Approximate values from a learned model for real and hypothetical materials (not first-principles results)

Calculations on Ca3Pd4Zn2 (No. 12) with ML-r2SCAN yield an unscreened Drude plasma energy of 4.8 eV. With ML-r2SCAN, we obtain for Sc2TiS5(001) surface (No. 62) an estimated Eg,surf of 0.9 eV. Calculations on bismuth niobate (BiNbO4) (No. 62) with ML-r2SCAN yield a c-axis hole mass mh,c of 2.9 m0. Calculations on a La-on-Ga antisite defect in NaLaGa4Se8 (No. 70) (Δμ at the growth limit of lowest defect ΔHf) with ML-r2SCAN with HSE06 band edges (remark: further charges may be stable) yield a defect formation energy ΔHD,q (q = 0, EF = EV) of 1.6 eV. With ML-r2SCAN, we obtain for Sc2Mn3Ge (No. 40) a Pugh ratio (K/G) of 1.15. Calculations on Ni3Al4Si3 (No. 229) with ML-r2SCAN yield an ε2 at 0.5 eV excluding the intraband (Drude) term of 59. Calculations on Y11Mg9Co4 (No. 52) with ML-r2SCAN yield an ωp,min of 1.2 eV. Calculations on AlCoSi (No. 14) with ML-r2SCAN yield an atomic volume of 13 Å³ per atom. With ML-r2SCAN, we obtain for huntite-type SmAl3(BO3)4 (temp. 300 K) a median lifetime of heat-carrying phonons of 6 ps. With ML-r2SCAN, we obtain for Ag3ScBi3Se8 (No. 166) an atomic volume of 25 Å³ per atom. With ML-r2SCAN+rVV10, we obtain for Cu3Ge(100)/body-centered cubic W(100), lattice match 4 a minimum atom–atom distance between film and substrate of 2.5 Å. Calculations on LiCoO2(10-14)/Cu2CdSnS4(001) with ML-r2SCAN+rVV10 yield a minimum atom–atom distance between film and substrate of 2.0 Å. With ML-r2SCAN, we obtain for Hf2GaSi2 (No. 15) an ε2 at 1 eV excluding the intraband (Drude) term of 34. With ML-r2SCAN, we obtain for Hf2Zn2Ge5Pd4Ru (Amm2) a reflectance at the local minimum of the reflection spectrum of 49 %. Calculations on NaSr2GeF8 (No. 10) with ML-r2SCAN shifted to the HSE06 gap yield an estimated excess of the optical onset over the energy gap of 0.26 eV. With ML-r2SCAN, we obtain for Sc5Pt6Zn (No. 71) a reflectance at the local minimum of the reflection spectrum of 23 %. Calculations on Th6In2P (No. 2) with ML-r2SCAN yield a net magnetization of 0.00 μB per atom. With ML-r2SCAN, we obtain for TlGa3AgF2 (No. 166) an estimated band-gap energy (incl. SOC) of 0.0 eV. Calculations on ZnGa2HfP4 (No. 82) with ML-r2SCANh yield an estimated band-gap energy (incl. SOC) of 1.9 eV. Calculations on Ga7Ge3Bi2Sb5 (No. 166) with ML-r2SCAN+rVV10 yield a binding energy per atom relative to free atoms (SOC included) of 3.0 eV atom⁻¹. With ML-r2SCAN, we obtain for Ba4MgCu2Ag2Sn (P-62m) an ε2 at 2 eV excluding the intraband (Drude) term of 11. With ML-r2SCAN shifted to the HSE06 gap, we obtain for LaCuF6 (No. 148) a real refractive index (589 nm) of 1.7. With ML-r2SCAN and HSE06, we obtain for CuCd2Se2I (P3m1) an IIR of the strongest band of 259 km/mol. With ML-r2SCAN, we obtain for RhTh (Pnma) a spectral width of the hyperbolic regime of 0.00 eV. Calculations on BaIrTeO6 (No. 149) with ML-r2SCAN yield a transverse sound velocity of 2.4 km s⁻¹. With ML-r2SCAN, we obtain for Pt2Mn (No. 51) an ε2 at 0.75 eV excluding the intraband (Drude) term of 51. Calculations on La2NiRh5B2 (No. 127) with ML-r2SCAN yield a saturation magnetisation μ_0M_s of 0.09 T. Calculations on BaMn3S4 (No. 62) with ML-r2SCAN yield a vib. free energy (600 K) of -150 meV/atom. With ML-r2SCAN, we obtain for Al3CrFe5Ni (P3) an ε2 at 1 eV excluding the intraband (Drude) term of 41. Calculations on Nb2Se(001)/IrO2(101) with ML-r2SCAN+rVV10 yield an interfacial contact potential of -1.8 eV. Calculations on PtGaNbO6 (P42nm) (at 300 K) with ML-r2SCAN yield a frequency at 90% cumulative lattice thermal conductivity of 176 cm⁻¹. With ML-r2SCAN+rVV10 with HSE06 band edges, we obtain for substitutional N on the Se site in SSe5 (No. 5) (remark: further charges may be stable) a transition level ε(1-/0) measured down from the CBM of 1.0 eV.